A fitted model's guesses for real and hypothetical materials (not first-principles results).

a-Al0.82Ge0.18O1.59 by ML-DFT (r2SCAN) (remark: a learned potential made the glass) -> static relative permittivity 8.9
YB4(100) (P4/mbm)/Ru(0001) (P6_3/mmc) by ML-r2SCAN+rVV10 (remark: this method failed a lab check) -> work of separation per unit area 3.24 J/m2
barium hexafluoroiridate(IV) (BaIrF6) (R-3), (02-21)-oriented surface, from the bulk band edges by ML-DFT (r2SCAN) -> E_vac − E_VBM 6.79 eV
MgY3Sr3Te8 (R-3m) by ML-hybrid DFT (HSE06) -> predicted E_gap 0.00 eV